Surrogate-model predictions for materials that may not exist

With ML-r²SCANh, we obtain for Ba<sub>7</sub>TiV<sub>16</sub>O<sub>48</sub> [P-31m, #162] an energy of formation of -2.9 eV/atom. Calculations on Ta<sub>2</sub>P [I4/mcm, #140] with ML-PBEsol yield a shear modulus of 124 GPa. With ML-HSE06 + SOC, we obtain for the AlGaN (Al fraction 0.625)/In<sub>0.3125</sub>Al<sub>0.5</sub>Ga<sub>0.1875</sub>N interface on a (0001) GaN substrate (remark: this method failed a lab check) a hole barrier from the first layer into the second of -0.4 eV. With ML-r2SCAN, we obtain for YSc<sub>7</sub>Fe<sub>8</sub>N<sub>16</sub> [P1, #1] an energy of formation of -1.0 eV/atom. With ML-B3LYP, we obtain for Y<sub>2</sub>TaO<sub>5</sub> [P4<sub>2</sub>/m, #84] an electronic permittivity of 4.3. Calculations on a-Nb-Hf-Ta-O (cation ratio Nb:Hf:Ta = 59:35:6) with ML-r2SCAN (remark: a learned potential made the glass) yield a static dielectric constant of 20. Calculations on a film of TiSe<sub>2</sub> (0001) on AgInS<sub>2</sub> (101) with ML-r²SCAN+rVV10 with HSE06 band edges (remark: this method failed a lab check) yield an electron barrier of 0.8 eV. Calculations on SrCaAl<sub>2</sub>Bi<sub>2</sub> [P-3m1, #164] with ML-r2SCAN yield a plasma frequency of 2.6 eV. Calculations on Zr<sub>2</sub>Pd deposited on InAlAs<sub>2</sub> (001) with ML-r²SCAN with HSE06 band edges (remark: this method failed a lab check) yield an electron barrier of 0.4 eV. With an ML model of a dielectric-dependent hybrid + SOC, we obtain for KNbO3/K0.5Na0.5Nb0.5Sb0.5O3 on Ba0.5Pb0.5TiO3(001) (remark: this method failed a lab check) an electron barrier from the first layer into the second of 1.3 eV. Calculations on a (010)-oriented NbCoRu<sub>2</sub> surface [Amm2, #38] with ML-PBEsol yield a work function of 4.7 eV. With ML-HSE06, we obtain for a (301)-oriented CsAgS surface [I4/mmm, #139] (from the bulk band edges) an ionization energy of 4.6 eV. Calculations on Sc7MoB24O48 [P1] with ML-PBEsol yield an energy of formation of -2.6 eV/atom. With ML-r²SCAN+U and HSE06, we obtain for spinel MgMn<sub>2</sub>O<sub>4</sub> [I4<sub>1</sub>/amd, #141] a static permittivity of 10. With ML-r²SCAN+U+rVV10, we obtain for Rb<sub>2</sub>CeBr<sub>2</sub>Cl<sub>4</sub> [C2/m, #12] a mean electron mass of 48 m_e. With ML-r²SCAN+U, we obtain for Tl2NpF6 [P-62m] an energy of formation of -3.1 eV/atom. Calculations on tellurium in nickel at 450 K with ML-r2SCAN yield a free energy of segregation to grain boundaries of -0.9 eV. With ML-r2SCAN, we obtain for a (201)-oriented W<sub>2</sub>Mn<sub>2</sub>C<sub>3</sub> surface [C2/m, #12] a surface energy of 1.9 J/m2. With ML-HSE06, we obtain for Nd<sub>2</sub>Ti<sub>3</sub>Al<sub>2</sub>Co [Cmmm, #65] (remark: 4f levels left out) a predicted band gap of 0.0 eV. Calculations on Zr<sub>4</sub>Fe<sub>6</sub>Co<sub>2</sub>Pt<sub>5</sub> [P31m, #157] with ML-r2SCAN yield a shear modulus of 61 GPa. Calculations on LaPb<sub>3</sub> deposited on GaN (000-1) with ML-r2SCAN yield an interface energy of 0.9 J/m². Calculations on Mg10Mn2V3O15 [Cm] with ML-r²SCAN+U and HSE06 yield an electronic permittivity of 3.6. Calculations on the SiGe (Ge fraction 0.28125)/SiGe (Ge fraction 0.53125) interface on a (001) Ge substrate with ML-HSE06 + SOC (remark: this method failed a lab check) yield an electron barrier from the first layer into the second of 0.2 eV. With ML-r²SCAN on a learned potential's paths, we obtain for V<sub>Ba</sub> migration in BaW(PO<sub>4</sub>)<sub>2</sub> [C2/m, #12] (ion charge: 2, path: the easiest) a migration barrier of 1.7 eV.